Approximate values from a learned model for known or invented materials:

1. Ni(111)/Al-ended AlB<sub>2</sub>(10−14) interface: ML-r2SCAN+rVV10 (remark: this method failed a lab check) work of separation 3.61 J/m²
2. amorphous SiO<sub>2</sub>/HfO<sub>2</sub> interface with 10.9×10¹⁴ aluminum atoms per cm² added as an oxide layer: ML-DFT-r2SCAN (remark: a learned potential made the glass; this method failed a lab check; the HfO2 is largely crystalline) threshold shift 0.200 V
3. Pt<sub>7</sub>Si<sub>2</sub>Zn (I4/mmm): ML-DFT-r2SCAN estimated band gap 0.00 eV
4. Pt3Cu2Cd (P-3m1): ML-DFT-r2SCAN energy of formation -0.23 eV/atom